Formula	Method	Remark	Valence offset (film less substrate) [eV]
P4̄m2 InGaAs₂(100) [zincblende (110)]/Fm3̄m PbSe(100) interface	ML-r2SCAN+rVV10 with HSE06 band edges	-	0.05
P3̄1m CdAs₂O₆(101̄2)/Fm3̄m GeTe(110) interface	ML-r2SCAN+rVV10 with HSE06 band edges	-	-4.03
F4̄3m AlSb(110)/P3̄m1 HfSe₂(0001) interface	ML-r2SCAN+rVV10 with HSE06 band edges	-	0.57
P4₂/mnm SnO₂(100)/R3̄m Th₃N₄(0001) interface	ML-r2SCAN+rVV10 with HSE06 band edges	-	-2.68
Pnma CaTiO₃(100)/I4̄2d CuInS₂(101) interface	ML-r2SCAN+rVV10 with HSE06 band edges	-	-2.66
F4̄3m Li₂AgSb(110)/Fm3̄m SrTe(100) interface	ML-r2SCAN+rVV10 with HSE06 band edges	-	2.04
F4̄3m SiC(110)/R3c BaB₂O₄(112̄0) interface	ML-r2SCAN+rVV10 with HSE06 band edges	-	2.98
I4₁/amd CaCrO₄(110)/Fm3̄m Rb₂SnCl₆(111) interface	ML-r2SCAN+rVV10 with HSE06 band edges	-	-0.35
Cmc2₁ Si₂N₂O(110)/P4₂/ncm AuBr(001) interface	ML-r2SCAN+rVV10 with HSE06 band edges	-	-1.09
R-3c AlF3(10-14) on R-3m KErTe2(0001)	ML-r2SCAN+rVV10 with HSE06 band edges	4f levels left out	-7.25
Fm3̄m SrS(100)/P2₁3 ZrOS(100) interface	ML-r2SCAN+rVV10 with HSE06 band edges	-	-0.08
Fd3̄m C(111)/P3̄m1 CaCd₂Sb₂(0001) interface	ML-r2SCAN+rVV10 with HSE06 band edges	-	-0.98
Pnma SrH₂(001)/P6₃mc CdSe(112̄0) interface	ML-r2SCAN+rVV10 with HSE06 band edges	-	-0.88
P6₃mc GaN(101̄0)/I4̄2d AgAlTe₂(110) interface	ML-r2SCAN+rVV10 with HSE06 band edges	-	-1.39
F4̄3m AlSb(110)/I23 Bi₁₂GeO₂₀(110) interface	ML-r2SCAN+rVV10 with HSE06 band edges	-	2.06
I-42d AgInTe2(110) on P4/nmm ThOS(001)	ML-r2SCAN+rVV10 with HSE06 band edges	-	1.50
R3̄m GeSb₂Te₄(0001)/P3₁21 GeO₂(101̄0) interface	ML-r2SCAN+rVV10 with HSE06 band edges	-	3.79
P63/mmc Li3As(10-11) on I-42d CaGeN2(100), fit 2	ML-r2SCAN+rVV10 with HSE06 band edges	-	1.13
Pnma Ca₂Si(100)/F4̄3m NbFeSb(110) interface	ML-r2SCAN+rVV10 with HSE06 band edges	-	0.19
Pnma Sb₂Se₃(101)/R3̄m SmSI(0001) interface	ML-r2SCAN+rVV10 with HSE06 band edges	4f levels left out	0.88
Pmc21 AlInN2(010) [wurtzite (10-10)] on Fm-3m ZrO2(110)	ML-r2SCAN+rVV10 with HSE06 band edges	-	1.28
P6₃/mmc LaSeF(0001)/R3̄ La₄Ti₃O₁₂(0001) interface	ML-r2SCAN+rVV10 with HSE06 band edges	-	2.09
P-62m CaAgP(0001) on P-4m2 HgCdTe2(100) [zincblende (110)], fit 4	ML-r2SCAN+rVV10 with HSE06 band edges	-	1.04
P4₁2₁2 SiO₂(101)/R3̄c InF₃(112̄0) interface	ML-r2SCAN+rVV10 with HSE06 band edges	-	1.95